Values estimated by a neural network for known or invented materials.

ML-DFT (r2SCAN) run on CuInZrTe2S (Cmcm, orthorhombic) finished: ionic contribution to the dielectric constant = 47
ML-DFT (r2SCAN) run on BiInO3 (P62, hexagonal) finished: ionic contribution to the dielectric constant = 17.0
ML-DFT (r2SCAN) run on SmF3 (C2221, orthorhombic) finished: ionic contribution to the dielectric constant = 7.4
ML-DFT (r2SCAN) run on Ba2Pt(CN)6 (P-31m, trigonal) finished: ionic contribution to the dielectric constant = 2.75
ML-PBEsol+U run on Ca3Ru2O7 (Cmc21, orthorhombic) finished: ionic contribution to the dielectric constant = 12.2
ML-DFT (r2SCAN) run on Au3F8 (P21/c, monoclinic) finished: ionic contribution to the dielectric constant = 1.79
ML-DFT (r2SCAN) run on HfGe2O6 (C2/c, monoclinic) finished: ionic contribution to the dielectric constant = 5.8
ML-DFT (r2SCAN) run on KInMo2O8 (P-3m1, trigonal) finished: ionic contribution to the dielectric constant = 3.87
ML-r2SCAN and r2SCAN+rVV10 run on ordered Ga0.5Al0.5S (C2/c, monoclinic) finished: ionic contribution to the dielectric constant = 8.5
ML-DFT (r2SCAN) run on LiBiO2 (C2/c, monoclinic) finished: ionic contribution to the dielectric constant = 30.1
ML-r2SCAN and HSE06 run on Ag2Cu3HfF12 (R-3m, rhombohedral) finished: ionic contribution to the dielectric constant = 5.6
ML-DFT (r2SCAN) run on Cs2KYF6 (Ibam, orthorhombic) finished: ionic contribution to the dielectric constant = 6.1